Output of a DFT surrogate for materials that may not exist (not simulated directly).

* orthorhombic Na1 S1 Sr1 Te2 Y1 (space group No. 63), Na diffusing interstitially, ion charge: 1, path: the easiest: ML-r2SCAN on a learned potential's paths E_mig 0.35 eV
* monoclinic C7H3N2O6Rb (space group No. 15): ML-DFT-r2SCAN electronic dielectric permittivity εel (r2SCAN meta-GGA) 2.88
* amorphous Zn79Si14Ge7 oxide: ML-r2SCAN+rVV10 (remark: a learned potential made the glass) energy of formation from the elements -1.85 eV per atom
* N0.9Ge0.1O1.55/GaN heterojunction: ML-r2SCAN with hybrid band edges (remark: a learned potential made the glass; this method failed a lab check) electron tunneling barrier 2.53 eV
* Mg4Zn4Ag6Ge3O17 (space group Fdd2): ML-DFT-HSE06 clamped-ion dielectric permittivity ε(∞) 3.75
* Fr2NaY3F12 (space group R-3m): ML-DFT-r2SCAN electron effective mass m* 0.55 m_e
* In0.1875Al0.8125Sb/InAs on In0.375Ga0.625As(001): ML-HSE06 + spin-orbit coupling (remark: this method failed a lab check) electron barrier from the first layer into the second layer -0.87 eV
* hexagonal Cu5 Pa1 (space group No. 191), (21-31) slab: ML-DFT-r2SCAN E_surf 1.73 J m-2